Machine-learning estimates, not calculations

With estimated HSE06, we obtain for the Ca-Li pair (Ca_{Al}–Li_{i}) in α-alumina (space group R-3c) an association energy (Fermi level at the conduction band minimum, isolated defects minus complex) of 0.18 eV.
Calculations on the B-Ti pair (BHf–TiHf) in HfO2 (hafnium oxide) (space group Pca21) with ML-HSE06 yield an association energy (B_{Hf}[−2] + Ti_{Hf}[−2] → (B_{Hf}-Ti_{Hf})[−4], isolated defects minus complex) of -0.11 eV.
Calculations on the Li-Cu pair (Li_{C}–Cu_{i}) in cubic diamond (carbon) with ML-estimated HSE06 yield an association energy (Fermi level at the valence band maximum, isolated defects minus complex) of 2.1 eV.
Calculations on the Cl-Zr pair (ClO–ZrSi) in ZrSiO4 (zirconium silicate) (space group I41/amd) with ML-HSE06 yield an association energy (Cl_{O}[+1] + Zr_{Si}[0] → (Cl_{O}-Zr_{Si})[+1], isolated defects minus complex) of 0.34 eV.
Calculations on the Sb-Na pair (Sb_{Ge}–Na_{i}) in Ge (germanium) with estimated HSE06 yield an association energy (neutral pair from neutral constituents, isolated defects minus complex) of -0.03 eV.
With ML-predicted HSE06, we obtain for the Ge-I pair (GeGa–IO) in β-gallium oxide an association energy (Ge_{Ga}[+1] + I_{O}[+1] + 2 e⁻ → (Ge_{Ga}-I_{O})[0], isolated defects minus complex) of -0.45 eV.
With surrogate HSE06, we obtain for Ba on Zr's site next to Ca on Zr's site in monoclinic ZrO2 (space group P21/c) an association energy (neutral pair from neutral constituents, isolated defects minus complex) of 1.46 eV.
With ML-estimated HSE06, we obtain for C on Si's site next to Sc on Si's site in diamond cubic Si (space group Fd-3m) an association energy (C_{Si}[0] + Sc_{Si}[0] → (C_{Si}-Sc_{Si})[0], isolated defects minus complex) of 0.91 eV.